Machine-learning estimates, not calculations

{"formula": "beta-Si₃N₄", "case": "zinc–nitrogen defect pair (Zn_{Si}–Nᵢ)", "xc": "surrogate HSE06", "remark": "shallow levels aren't counted", "transition level ε(+1/0) measured from the VBM [eV]": 0.72}
{"formula": "In2O3", "sg": "Ia-3", "case": "N migration by the interstitial mechanism, bixbyite, charge -1", "xc": "surrogate HSE06", "migration barrier [eV]": 2.03}
{"formula": "monoclinic ZrO₂", "case": "sulfur–lithium defect pair (S_{O}–Liᵢ)", "xc": "estimated HSE06", "binding energy Eb (S_{O}⁺⁶ + Liᵢ⁺¹ ⇌ (S_{O}–Liᵢ)⁺⁷, positive = bound) [eV]": -0.72}
{"formula": "tetragonal HfSiO₄", "sg": "I4₁/amd", "case": "carbon–strontium defect pair (C_{Hf}–Sr_{Hf})", "xc": "ML-estimated HSE06", "binding energy Eb (Fermi energy at the valence band edge, positive = bound) [eV]": 0.74}
{"formula": "4H-SiC", "sg": "P63mc", "case": "B on C's site next to interstitial Ni", "xc": "surrogate HSE06", "binding energy Eb (B_{C}⁰ + Niᵢ⁺¹ ⇌ (B_{C}–Niᵢ)⁺¹, positive = bound) [eV]": 1.61}
{"formula": "wurtzite ZnO", "sg": "P6₃mc", "case": "vacancy-mediated iodine diffusion on the oxygen sublattice, +3 charge state", "xc": "ML-r2SCAN", "migration barrier [eV]": 1.92}
{"formula": "periclase (MgO)", "case": "calcium–oxygen defect pair (Ca_{Mg}–Oᵢ)", "xc": "surrogate HSE06", "remark": "shallow levels aren't counted", "transition level ε(+1/0) measured from the VBM [eV]": 0.68}
{"formula": "monoclinic ZnGaInO₄", "sg": "P2/m", "case": "hafnium–vacancy defect pair (Hf_{Zn}–v_{Ga}), an ordered alloy", "xc": "ML-predicted HSE06", "binding energy Eb (Hf_{Zn}⁺² + v_{Ga}⁰ ⇌ (Hf_{Zn}–v_{Ga})⁺², positive = bound) [eV]": 0.46}
{"formula": "2H-WSe2", "sg": "P63/mmc", "case": "K on W's site next to interstitial C", "xc": "ML-predicted HSE06", "remark": "shallow levels aren't counted", "transition level ε(−1/−2) measured from the VBM [eV]": 0.97}
{"formula": "beta-Ga₂O₃", "case": "yttrium–copper defect pair (Y_{Ga}–Cuᵢ)", "xc": "ML-estimated HSE06", "remark": "shallow levels aren't counted", "transition level ε(+2/+1) measured from the VBM [eV]": 1.84}
{"formula": "2H-MoS₂", "case": "niobium–tin defect pair (Nb_{Mo}–Sn_{Mo})", "xc": "surrogate HSE06", "binding energy Eb (Nb_{Mo}⁻¹ + Sn_{Mo}⁻¹ ⇌ (Nb_{Mo}–Sn_{Mo})⁻², positive = bound) [eV]": -0.45}
{"formula": "zircon-type ZrSiO₄", "case": "calcium–yttrium defect pair (Ca_{Si}–Y_{Zr})", "xc": "ML-estimated HSE06", "binding energy Eb (Fermi energy at the valence band edge, positive = bound) [eV]": 0.41}